Estimates, from a fitted model

Columns: ML-estimated formation enthalpy [eV/atom]; ML-estimated bulk modulus [GPa]; ML-estimated Debye characteristic temperature [K]; ML-estimated melting point [kelvins]; ML-estimated thermal conductivity [W/(m K)]
Fe2HoBrO4 = -2.29 97 355 1700 4.4
Cu2In2ZnTe2S4 = -0.56 55 233 1100 1.6
Bi2Sn3O6 = -1.44 66 249 1200 6.5
Nd4PbS2O6 = -2.99 97 314 1800 1.7
Nd2CrN3 = -1.39 149 417 2000 3.7
PdCa (Cmcm, No. 63) = -0.66 60 232 1300 110
Cs3P = -0.39 13.6 108 750 0.49
scandium bromide (ScBr3) = -1.99 15.5 165 1000 1.7